# ML estimates

crystal, theory, grain-boundary segregation free energy ΔG_seg [eV]
Mg solute in W at 700 K, ML-r2SCAN, -0.75
Tl solute in Ag at 850 K, ML-r2SCAN, -0.23
H in Ni at 850 K, ML-r2SCAN, -0.26
La solute in Ag at 400 K, ML-r2SCAN, -1.00
In in Co at 900 K, ML-r2SCAN, -0.67
Li solute in Ag at 650 K, ML-r2SCAN, -0.09
Ba solute in Al at 850 K, ML-r2SCAN, -2.20
Au solute in Ir at 900 K, ML-r2SCAN, -0.67
Sr solute in Cu at 400 K, ML-r2SCAN, -2.00
I solute in Pt at 650 K, ML-r2SCAN, -1.01
Ti solute in Ni at 750 K, ML-r2SCAN, -0.39
W in Al at 900 K, ML-r2SCAN, -0.34